Estimates from a network trained on simulations for known or invented materials (not simulated directly).

[ML-r2SCAN+rVV10] monolayer phosphorene on Nb(110): unrelaxed work of separation W_sep = 5.18 J m⁻²
[ML-r2SCAN+rVV10] GeTe(010) (#44): E_vac − E_VBM = 4.51 eV
[ML-r2SCAN+rVV10] amorphous Ge12In5Se83 (remark: a learned potential made the glass): energy of formation from the elements = -0.09 eV/atom
[ML-r2SCAN] MoSc7N9 (#23): ion-clamped dielectric constant (r²SCAN) = 10.2
[ML-r2SCAN] Pt2La2O5 (#84): ion-clamped dielectric constant (r²SCAN) = 6.52
[ML-HSE06] ZrMg4N4 (#2), substitutional vanadium on the zirconium site (remark: further charges may be stable): charge-state transition level (+1/0) referenced to the VBM = 1.87 eV
[ML-r2SCAN+rVV10] Sb (R-3m), dilute Sn solute: solution enthalpy referenced to the pure solute element = 0.05 eV
[ML-r2SCAN] Al40Ho21Ge3 (#157): bulk modulus B = 80 GPa
[ML-HSE06] Fe2MgTe4 (#12): predicted band gap = 0.05 eV
[ML-r2SCAN+rVV10] Hf0.92Al0.08O1.127N0.555 glass (remark: a learned potential made the glass): energy of formation from the elements = -3.00 eV/atom
[ML-r2SCAN] YHfF7 (P21) (remark: without LO-TO splitting): ω_max(Γ) = 643 cm-1
[ML-r2SCAN] AgTi4La3O6(11-21) (#156): γ_surf = 1.11 J m⁻²
[ML-r2SCAN] AlCd2LiTe4 (#201): ε_inf = 6.53
[ML-r2SCAN] Y6BiAs4 (Cmcm): room-temperature resistivity = 79 uOhm cm
[ML-r2SCAN] HfNbN2 (P4/mmm), neutral N vacancy, N-rich: E_form = 1.58 eV
[ML-r2SCAN] ZnCu5Zr6(001) (#71): γ_surf = 1.77 J m⁻²